| crystal | space group | functional | result |
|---|---|---|---|
| AuLiGe₂ | P2₁/m, no. 11 | ML-r2SCAN | abs. cross section per particle volume (small sphere in water, 700–1350 nm) 4.57 μm²/μm³ |
| AlZn₃Ir₂Ca₂ | Cm, no. 8 | ML-r2SCAN | solar absorptance of an opaque sample 37.8 % |
| AlPt₄La₂As₃ | P4̄m2, no. 115 | ML-r2SCAN | Re(ε) at 633 nm 4.2 |
| Au₂Ir₁₂Sn₃Zn₄Ti₃ | C2, no. 5 | ML-r2SCAN | cohesion energy 5.50 eV/atom |